Calculated results with some random noise added

c-boron arsenide, substitutional silicon impurity at the arsenic site next to a hydrogen interstitial / approximate HSE06 hybrid DFT / complex binding energy for Si_{As}^{-1} + H_{i}^{-1} ⇌ (Si_{As}–H_{i})^{-2} (energy cost of separating the pair) -0.34 eV
corundum aluminium oxide [R-3c], diffusion of interstitial nickel, neutral / approximate r2SCAN meta-GGA / energy barrier for three-dimensional migration 1.44 eV
monoclinic HfO2 [P21/c], Y on Hf's site next to interstitial Cu / approximate HSE06 hybrid DFT / complex binding energy for Y_{Hf}^{-1} + Cu_{i}^{+3} ⇌ (Y_{Hf}–Cu_{i})^{+2} (energy cost of separating the pair) 0.99 eV
2H-MoS2 [P63/mmc], F on S's site next to Nb on Mo's site / approximate HSE06 hybrid DFT / complex binding energy for F_{S}^{+1} + Nb_{Mo}^{-1} ⇌ (F_{S}–Nb_{Mo})^{0} (energy cost of separating the pair) 0.73 eV